amorphous Fe84P12Co4
functional: ML-DFT-r2SCAN
remark: a learned potential made the glass; the modulus is about 15% above a fully relaxed glass's
elastic modulus: 147 GPa

melt-quenched amorphous Co–Ti–Si (92 at.% Co, 5 at.% Ti and 3 at.% Si)
functional: ML-DFT-r2SCAN
remark: a learned potential made the glass; the modulus is about 15% above a fully relaxed glass's
elastic modulus: 159 GPa

amorphous B41Hf25Te24Si10 oxide
functional: ML-r²SCAN+rVV10
remark: a learned potential made the glass
elastic modulus: 59 GPa

glassy Ga–Si–Sb–Se (21 at.% Ga, 16 at.% Si, 3 at.% Sb and 60 at.% Se)
functional: ML-r²SCAN+rVV10
remark: a learned potential made the glass
elastic modulus: 25 GPa

amorphous Co57Zr43 oxynitride with 32% N
functional: ML-r²SCAN+rVV10
remark: a learned potential made the glass
elastic modulus: 127 GPa

glassy niobium germanium boron oxide (Ge/(Nb+Ge+B) = 0.31, B/(Nb+Ge+B) = 0.18)
functional: ML-r²SCAN+rVV10
remark: a learned potential made the glass
elastic modulus: 54 GPa

glassy hafnium tantalum magnesium aluminum oxide (Ta/(Hf+Ta+Mg+Al) = 0.2, Mg/(Hf+Ta+Mg+Al) = 0.15, Al/(Hf+Ta+Mg+Al) = 0.14)
functional: ML-r²SCAN+rVV10
remark: a learned potential made the glass
elastic modulus: 136 GPa

glassy YAlON (23.9 at.% Y, 19.6 at.% Al, 39 at.% O and 17.5 at.% N)
functional: ML-r²SCAN+rVV10
remark: a learned potential made the glass
elastic modulus: 125 GPa

glassy Al-La-O (cation ratio Al:La = 84:16)
functional: ML-r²SCAN+rVV10
remark: a learned potential made the glass
elastic modulus: 128 GPa

amorphous Hf68B32 oxide
functional: ML-r²SCAN+rVV10
remark: a learned potential made the glass
elastic modulus: 123 GPa

melt-quenched amorphous Fe–Hf–Co–B (77 at.% Fe, 7 at.% Hf, 7 at.% Co and 9 at.% B)
functional: ML-DFT-r2SCAN
remark: a learned potential made the glass; the modulus is about 15% above a fully relaxed glass's
elastic modulus: 147 GPa

glassy HfLaON (34.5 at.% Hf, 3 at.% La, 40.6 at.% O and 21.9 at.% N)
functional: ML-r²SCAN+rVV10
remark: a learned potential made the glass
elastic modulus: 153 GPa

glassy Ga–Te–Se (12 at.% Ga, 37 at.% Te and 51 at.% Se)
functional: ML-r²SCAN+rVV10
remark: a learned potential made the glass
elastic modulus: 20 GPa

amorphous Zr68N13C12H7 at 2.764 g/cm³
functional: ML-r²SCAN+rVV10
remark: a learned potential made the glass
elastic modulus: 148 GPa

glassy Ge–Si–Te–Se (13 at.% Ge, 5 at.% Si, 46 at.% Te and 36 at.% Se)
functional: ML-r²SCAN+rVV10
remark: a learned potential made the glass
elastic modulus: 16 GPa

glassy hafnium germanium niobium silicon oxide (Ge/(Hf+Ge+Nb+Si) = 0.21, Nb/(Hf+Ge+Nb+Si) = 0.17, Si/(Hf+Ge+Nb+Si) = 0.05)
functional: ML-r²SCAN+rVV10
remark: a learned potential made the glass
elastic modulus: 108 GPa

glassy hafnium zirconium lutetium germanium oxide (Zr/(Hf+Zr+Lu+Ge) = 0.31, Lu/(Hf+Zr+Lu+Ge) = 0.17, Ge/(Hf+Zr+Lu+Ge) = 0.07)
functional: ML-r²SCAN+rVV10
remark: a learned potential made the glass
elastic modulus: 134 GPa

amorphous Al69B26Si5 oxynitride with 50% N
functional: ML-r²SCAN+rVV10
remark: a learned potential made the glass
elastic modulus: 176 GPa

glassy scandium tin oxide (Sn/(Sc+Sn) = 0.48)
functional: ML-r²SCAN+rVV10
remark: a learned potential made the glass
elastic modulus: 134 GPa

glassy Zr–Ta–Si–N (36 at.% Zr, 30 at.% Ta, 7 at.% Si and 27 at.% N)
functional: ML-DFT-r2SCAN
remark: a learned potential made the glass; the modulus is about 15% above a fully relaxed glass's
elastic modulus: 174 GPa

glassy titanium lutetium oxide (Lu/(Ti+Lu) = 0.36)
functional: ML-r²SCAN+rVV10
remark: a learned potential made the glass
elastic modulus: 122 GPa

glassy aluminum sodium titanium oxide (Na/(Al+Na+Ti) = 0.34, Ti/(Al+Na+Ti) = 0.11)
functional: ML-r²SCAN+rVV10
remark: a learned potential made the glass
elastic modulus: 83 GPa

glassy BSiON (21.6 at.% B, 16.3 at.% Si, 56.5 at.% O and 5.6 at.% N)
functional: ML-r²SCAN+rVV10
remark: a learned potential made the glass
elastic modulus: 45 GPa

glassy Ag–Ge–Si–S (10 at.% Ag, 7 at.% Ge, 8 at.% Si and 75 at.% S)
functional: ML-r²SCAN+rVV10
remark: a learned potential made the glass
elastic modulus: 18 GPa

amorphous La36Hf32Sc32 oxynitride with 50% N
functional: ML-r²SCAN+rVV10
remark: a learned potential made the glass
elastic modulus: 109 GPa

glassy bismuth silicon lanthanum oxide (Si/(Bi+Si+La) = 0.27, La/(Bi+Si+La) = 0.2)
functional: ML-r²SCAN+rVV10
remark: a learned potential made the glass
elastic modulus: 55 GPa

glassy niobium calcium silicon oxide (Ca/(Nb+Ca+Si) = 0.11, Si/(Nb+Ca+Si) = 0.09)
functional: ML-r²SCAN+rVV10
remark: a learned potential made the glass
elastic modulus: 65 GPa

glassy niobium lanthanum strontium oxide (La/(Nb+La+Sr) = 0.28, Sr/(Nb+La+Sr) = 0.1)
functional: ML-r²SCAN+rVV10
remark: a learned potential made the glass
elastic modulus: 71 GPa

glassy Si–Te–Se (36 at.% Si, 10 at.% Te and 54 at.% Se)
functional: ML-r²SCAN+rVV10
remark: a learned potential made the glass
elastic modulus: 15 GPa

glassy tellurium silicon aluminum oxide (Si/(Te+Si+Al) = 0.36, Al/(Te+Si+Al) = 0.07)
functional: ML-r²SCAN+rVV10
remark: a learned potential made the glass
elastic modulus: 52 GPa

glassy Ti-Si-O (cation ratio Ti:Si = 86:14)
functional: ML-r²SCAN+rVV10
remark: a learned potential made the glass
elastic modulus: 111 GPa

glassy W–N–H (78 at.% W, 7 at.% N and 15 at.% H, ρ = 2.977 g/cm³)
functional: ML-r²SCAN+rVV10
remark: a learned potential made the glass
elastic modulus: 398 GPa